Q: What does ML-DFT (r2SCAN) give for a BaSi/Ge(001) Schottky contact?
A: The specific interface energy γ$_i$ is -0.23 J/m².

Q: What does ML-DFT (r2SCAN) give for a W/GaN(10-10) Schottky contact?
A: The specific interface energy γ$_i$ is 2.46 J/m².

Q: What does ML-DFT (r2SCAN) give for a NiAs$_2$/GaAs(110) Schottky contact?
A: The specific interface energy γ$_i$ is 1.03 J/m².

Q: What does ML-DFT (r2SCAN) give for a VP$_4$/AlSb(110) Schottky contact?
A: The specific interface energy γ$_i$ is 0.95 J/m².

Q: What does ML-DFT (r2SCAN) give for an YSi/O-terminated diamond(110) Schottky contact?
A: The specific interface energy γ$_i$ is -3.51 J/m².

Q: What does ML-DFT (r2SCAN) give for Sc5Sn3 on ZnTe(110)?
A: The specific interface energy γ$_i$ is -0.34 J/m².

Task: estimate the ML-DFT (r2SCAN) result for an ErSi/3C-SiC(110) Schottky contact.
Answer: specific interface energy γ$_i$ 2.21 J/m²

Task: estimate the ML-DFT (r2SCAN) result for Hf3Si2 on In2AsP(001).
Answer: specific interface energy γ$_i$ 0.16 J/m²

Task: estimate the ML-DFT (r2SCAN) result for a Ti/AlP(110) Schottky contact.
Answer: specific interface energy γ$_i$ -0.80 J/m²

Q: What does ML-DFT (r2SCAN) give for a Be/ZnO(0001) Schottky contact?
A: The specific interface energy γ$_i$ is -4.71 J/m².

Task: estimate the ML-DFT (r2SCAN) result for a Mg/O-terminated diamond(001) Schottky contact.
Answer: specific interface energy γ$_i$ -5.46 J/m²

Q: What does ML-DFT (r2SCAN) give for Ti3AlC2 on AlP(001)?
A: The specific interface energy γ$_i$ is -0.38 J/m².

Task: estimate the ML-DFT (r2SCAN) result for a NiSi$_2$/CdS(0001) Schottky contact.
Answer: specific interface energy γ$_i$ 0.79 J/m²

Task: estimate the ML-DFT (r2SCAN) result for a Mo$_3$Si/CdZnTe$_2$(001) Schottky contact.
Answer: specific interface energy γ$_i$ 1.64 J/m²

Q: What does ML-DFT (r2SCAN) give for a Zr$_3$Ga$_2$/diamond(001) Schottky contact?
A: The specific interface energy γ$_i$ is 3.27 J/m².

Q: What does ML-DFT (r2SCAN) give for a Mo$_2$C/InAlP$_2$(110) Schottky contact?
A: The specific interface energy γ$_i$ is 1.52 J/m².

Task: estimate the ML-DFT (r2SCAN) result for Sm on GaAs(001).
Answer: specific interface energy γ$_i$ -3.64 J/m²

Task: estimate the ML-DFT (r2SCAN) result for a RuB$_2$/BP(110) Schottky contact.
Answer: specific interface energy γ$_i$ 2.09 J/m²

Task: estimate the ML-DFT (r2SCAN) result for a TaB$_2$/CdZnTe$_2$(110) Schottky contact.
Answer: specific interface energy γ$_i$ 1.34 J/m²

Q: What does ML-DFT (r2SCAN) give for a TaPd$_2$/GaAs(001) Schottky contact?
A: The specific interface energy γ$_i$ is 0.76 J/m².

Task: estimate the ML-DFT (r2SCAN) result for an ErSb/Si(001) Schottky contact, with segregated Sn.
Answer: specific interface energy γ$_i$ 1.06 J/m²

Task: estimate the ML-DFT (r2SCAN) result for V2AlC on Si(111).
Answer: specific interface energy γ$_i$ 0.47 J/m²

Q: What does ML-DFT (r2SCAN) give for a Hf$_3$Rh$_5$/diamond(001) Schottky contact?
A: The specific interface energy γ$_i$ is 4.12 J/m².

Q: What does ML-DFT (r2SCAN) give for a Sn/GaSb(110) Schottky contact?
A: The specific interface energy γ$_i$ is 0.35 J/m².

Q: What does ML-DFT (r2SCAN) give for a HfRu/Ge(001) Schottky contact?
A: The specific interface energy γ$_i$ is 1.13 J/m².

Q: What does ML-DFT (r2SCAN) give for a Ti$_2$In$_5$/Si(110) Schottky contact, with segregated Au?
A: The specific interface energy γ$_i$ is 0.68 J/m².

Task: estimate the ML-DFT (r2SCAN) result for a FeGe/β-Ga$_2$O$_3$(001) Schottky contact.
Answer: specific interface energy γ$_i$ 1.88 J/m²

Task: estimate the ML-DFT (r2SCAN) result for a LaSe/Ge(110) Schottky contact.
Answer: specific interface energy γ$_i$ 0.64 J/m²

Q: What does ML-DFT (r2SCAN) give for a NbB$_2$/N-terminated diamond(001) Schottky contact?
A: The specific interface energy γ$_i$ is 2.74 J/m².

Q: What does ML-DFT (r2SCAN) give for a Nb$_3$Ir/diamond(001) Schottky contact?
A: The specific interface energy γ$_i$ is 3.93 J/m².

Task: estimate the ML-DFT (r2SCAN) result for a CuAl/InP(110) Schottky contact.
Answer: specific interface energy γ$_i$ 0.95 J/m²

Q: What does ML-DFT (r2SCAN) give for a Be$_4$B/In$_2$AsP(110) Schottky contact?
A: The specific interface energy γ$_i$ is 1.32 J/m².